Estimates, from a fitted model

# ML-estimated volume per atom [Å³]; ML-estimated temperature of fusion [K]
CeCr$_{2}$Si$_{1.3}$Ge$_{0.7}$C | 14.6, 1752
TaC$_{0.2}$N$_{0.8}$ | 10.7, 3105
MgNi$_{21}$B$_{20}$ | 8.4, 1623
Pd$_{8}$H$_{4}$ClF$_{2}$N | 11.8, 881
LiInAs2O7 | 12.4, 1400
Hg$_{0.95}$Rh$_{0.05}$F$_{2}$ | 14.3, 818
SrCu$_{4}$Al$_{8}$ | 16.1, 1257
Zr$_{2}$Ni$_{2}$Sn$_{0.8}$Ge$_{0.2}$ | 16.8, 1687
SH9PdC3OF | 10.0, 387
Sr5Ga2F16 | 14.2, 1344
RbGa$_{2}$B$_{3}$H$_{2}$O$_{9}$ | 11.5, 1006
S$_{7}$P$_{10}$Sn | 24, 641
orthorhombic Rb$_{6}$NbTlP$_{4}$ [No. 62] | 34, 1000
Zn$_{2}$CdP$_{2}$ | 18.9, 1179
Al$_{0.08}$Cd$_{0.92}$Sb$_{0.1}$Te$_{0.9}$ | 33, 1149
Pb1.85Co0.15SO4F2 | 14.5, 902
SiH$_{14}$S$_{2}$N$_{8}$C$_{4}$Cl$_{6}$ | 13.5, 372
C$_{10}$H$_{9}$Ge$_{3}$ | 12.4, 479
NaFeH$_{2}$S$_{2}$O$_{9}$ | 11.0, 787
K$_{2}$Rb$_{2}$SO$_{5}$ | 18.3, 1063
BrCu$_{4}$Ag | 15.5, 1046
V3B1.9Ga0.1N | 9.2, 2394
Ti$_{2}$CuP$_{2}$H$_{7}$BrO$_{6}$ | 11.2, 752
MnAlV$_{2}$H$_{15}$O$_{15}$ | 9.0, 657